Machine-learning estimates, not calculations

- GaAs, Sn-Ge pair (Sn_Ga–Ge_Ga): ML-estimated hybrid DFT (HSE06) complex binding energy for neutral defects (energy cost of separating the pair) -0.28 eV
- ferroelectric orthorhombic HfO2, Ta-Re pair (Ta_Hf–Re_Hf): ML-hybrid DFT (HSE06) complex binding energy for (Re_Hf–Ta_Hf)[2+] formed from Re_Hf[+] + Ta_Hf[+] (energy cost of separating the pair) 0.01 eV
- α-quartz SiO2 (space group P3221), Cd on Si's site next to F on O's site: ML-estimated hybrid DFT (HSE06) complex binding energy for (Cd_Si–F_O)[3-] formed from Cd_Si[2-] + F_O[-] (energy cost of separating the pair) -0.51 eV
- 2H-MoS2 (space group P63/mmc), Li on Mo's site next to interstitial H: ML-predicted hybrid DFT (HSE06) complex binding energy for E_F at midgap (energy cost of separating the pair) 1.86 eV
- diamond (C), F-Si pair (F_i–Si_C): estimated hybrid DFT (HSE06) complex binding energy for neutral defects (energy cost of separating the pair) 0.55 eV
- tetragonal SnO, complex formed by a vanadium interstitial defect and a La atom occupying a Sn lattice site: ML-estimated hybrid DFT (HSE06) complex binding energy for neutral defects (energy cost of separating the pair) 1.3 eV
- alpha-Al2O3, Ge-As pair (Ge_Al–As_Al): surrogate hybrid DFT (HSE06) complex binding energy for E_F at the VBM (energy cost of separating the pair) -0.9 eV
- GaN, complex formed by a vanadium interstitial defect and a Mn atom occupying a Ga lattice site: estimated hybrid DFT (HSE06) complex binding energy for (Mn_Ga–vanadium_i)[3+] formed from Mn_Ga[0] + vanadium_i[3+] (energy cost of separating the pair) 0.64 eV
- cubic Y2O3 (space group Ia-3), La on Y's site next to interstitial Fe: estimated hybrid DFT (HSE06) complex binding energy for (La_Y–Fe_i)[+] formed from La_Y[0] + Fe_i[+] (energy cost of separating the pair) 0.08 eV
- β-Si3N4 (space group P63/m), La on Si's site next to Y on Si's site: surrogate hybrid DFT (HSE06) complex binding energy for neutral defects (energy cost of separating the pair) 0.81 eV
- 4H-SiC (space group P63mc), Sb on C's site next to vanadium (V, which isn't a vacancy) on Si's site: estimated hybrid DFT (HSE06) complex binding energy for E_F at the VBM (energy cost of separating the pair) 0.6 eV
- 2H-WSe2, Ni-Al pair (Ni_i–Al_W): ML-predicted hybrid DFT (HSE06) complex binding energy for (Al_W–Ni_i)[-] formed from Al_W[2-] + Ni_i[+] (energy cost of separating the pair) 1.27 eV
- bixbyite In2O3, O-K pair (O_i–K_i): surrogate hybrid DFT (HSE06) complex binding energy for E_F at midgap (energy cost of separating the pair) 0.29 eV
- Si, Cu-Sb pair (Cu_i–Sb_Si): surrogate hybrid DFT (HSE06) complex binding energy for (Sb_Si–Cu_i)[2+] formed from Sb_Si[+] + Cu_i[+] (energy cost of separating the pair) -0.4 eV
- HfZrO4 (space group Pc, No. 7), Ti-Ta pair (Ti_Hf–Ta_Hf), ordered alloy structure: ML-predicted hybrid DFT (HSE06) complex binding energy for (Ta_Hf–Ti_Hf)[4-] formed from Ta_Hf[3-] + Ti_Hf[-] (energy cost of separating the pair) -0.18 eV
- monoclinic ZrO2 (space group P21/c, No. 14), N-Mn pair (N_i–Mn_i): ML-hybrid DFT (HSE06) complex binding energy for neutral defects (energy cost of separating the pair) 2.18 eV
- Si2N2O (space group Cmc21, No. 36), Na-Be pair (Na_i–Be_Si): ML-predicted hybrid DFT (HSE06) complex binding energy for (Be_Si–Na_i)[-] formed from Be_Si[2-] + Na_i[+] (energy cost of separating the pair) 2.27 eV
- rutile GeO2, Co-Al pair (Co_i–Al_Ge): surrogate hybrid DFT (HSE06) complex binding energy for (Al_Ge–Co_i)[2+] formed from Al_Ge[-] + Co_i[3+] (energy cost of separating the pair) 1.63 eV
- AlAs, Mn-Te pair (Mn_i–Te_As): ML-estimated hybrid DFT (HSE06) complex binding energy for (Te_As–Mn_i)[+] formed from Te_As[+] + Mn_i[0] (energy cost of separating the pair) 0.11 eV
- diamond-cubic Ge (space group Fd-3m), Bi on Ge's site next to interstitial K: surrogate hybrid DFT (HSE06) complex binding energy for (Bi_Ge–K_i)[2+] formed from Bi_Ge[+] + K_i[+] (energy cost of separating the pair) -0.24 eV
- ZnO, S-Lu pair (S_O–Lu_Zn): surrogate hybrid DFT (HSE06) complex binding energy for (Lu_Zn–S_O)[+] formed from Lu_Zn[+] + S_O[0] (energy cost of separating the pair) -0.22 eV
- hexagonal La2O3 (space group P-3m1), Mn on La's site next to Sc on La's site: surrogate hybrid DFT (HSE06) complex binding energy for (Mn_La–Sc_La)[-] formed from Mn_La[-] + Sc_La[0] (energy cost of separating the pair) 0.14 eV
- rutile SnO2 (space group P42/mnm), F on O's site next to Hf on Sn's site: ML-predicted hybrid DFT (HSE06) complex binding energy for E_F at the CBM (energy cost of separating the pair) 0.15 eV
- beta-Ga2O3, vacancy-P pair (V_O–P_O): surrogate hybrid DFT (HSE06) complex binding energy for Fermi level at the host's own trapped hole's level (energy cost of separating the pair) -3.46 eV